Within ML-HSE06 + spin-orbit coupling, the GaSb0.8125As0.1875–Hg0.375Zn0.125Cd0.5Se0.5625Te0.4375 heterointerface grown on InAs(001) (remark: this method failed a lab check) is found to have a ΔE_v (GaAs0.1875Sb0.8125 relative to Hg0.375Zn0.125Cd0.5Se0.5625Te0.4375) of 0.60 eV. Within ML-r²SCAN on a learned potential's paths, N migration by the vacancy mechanism in ZnSiN2 (space group I-42d) (charge: -3, path: the easiest) is found to have a migration energy ΔE_m of 2.45 eV.